# Surrogate-model predictions for materials that may not exist

When AgGeSF (P4/nmm) is calculated with ML-HSE06 hybrid DFT, the predicted energy band gap is 1.6 eV.

When the interface of NaTaO$_3$ with SrTiO$_3$ on a (001) LaAl$_{0.75}$Lu$_{0.25}$O$_3$ substrate is calculated with an ML model of a dielectric-dependent hybrid + spin-orbit coupling (remark: this method failed a lab check), the barrier height for holes going from NaTaO$_3$ to SrTiO$_3$ is -0.6 eV.

When Zr$_{35}$Ti$_5$Sn$_{28}$ (C2/m) is calculated with ML-r2SCAN meta-GGA, the plasma energy ħω_p is 1.8 eV.

We ran ML-r²SCAN+rVV10 with HSE06 band edges on cubic LaPb$_3$(100)/sillenite Bi$_{12}$GeO$_{20}$(100), coincidence cell 2 (remark: this method failed a lab check) and found that its Schottky barrier to the conduction band is 0.4 eV.

We ran an ML model of the bands' velocities (r²SCAN, with PBEsol's spin-orbit correction) on SIr$_2$Sn$_2$ (P4/mbm) and found that its Drude plasma frequency calculated with r2SCAN is 3.1 eV.

We ran ML-HSE06 hybrid DFT on the (011) surface of CuNiGaS3 (C2221) (from the bulk band edges) and found that its ionization energy is 6.3 eV.

When N$_{16}$H$_{14}$O$_6$Zn (P2$_1$) is calculated with ML-r²SCAN+rVV10, the formation energy per atom is -0.3 eV per atom.

We ran ML-r²SCAN+rVV10 with HSE06 band edges on Ce(111)/Si$_2$N$_2$O(010) and found that its Schottky barrier to the conduction band is 3.4 eV.